Approximate values: calculated results with some random noise added.

The approximate HSE06 hybrid DFT data give the transition level (2+/0) below Ec for the Al–N complex (Al_Ga–N_O) in indium gallium zinc oxide (P2/m, ordered alloy) as about 1.91 eV.
If approximate HSE06 hybrid DFT is used for the Sr–W complex (Sr_Hf–W_Hf) in monoclinic hafnium(IV) oxide (remark: the host may rearrange around Sr_Hf–W_Hf(+2)), the resulting transition level (2+/0) below Ec is about 5.20 eV.
Approximate HSE06 hybrid DFT puts the acceptor level (0/1-) below Ec for Ba on Hf's site next to W on Hf's site in monoclinic HfO2 (P21/c) at about 2.5 eV.
As for the S–Ta complex (S_O–Ta_Hf) in baddeleyite-type hafnium(IV) oxide (remark: some electrons of S_O–Ta_Hf(-2) may be the host's own; a level of S_O–Ta_Hf may be missing), the double acceptor level (1-/2-) below Ec with approximate HSE06 hybrid DFT comes out at -0.2 eV.
The value we adopt for the approximate HSE06 hybrid DFT double acceptor level (1-/2-) below Ec of B on C's site next to interstitial C in C (Fd-3m) is about 0.41 eV.
Within approximate HSE06 hybrid DFT, the donor level (1+/0) below Ec for the Al–F complex (Al_Hf–F_O) in monoclinic hafnium(IV) oxide (P2₁/c) comes to about 4.87 eV.
